Neural-network predictions (not simulated directly)

1. crystalline TaAlC2 on amorphous ZrO2 with 2 O/nm² between them: ML-r²SCAN (remark: a learned potential made the glass; this method failed a lab check) effective workfunction Φ<sub>eff</sub> 3.71 eV
2. film of crystalline WV on Al<sub>2</sub>O<sub>3</sub>, with 7 interfacial O atoms per nm²: ML-r²SCAN (remark: a learned potential made the glass; this method failed a lab check) effective workfunction Φ<sub>eff</sub> 4.80 eV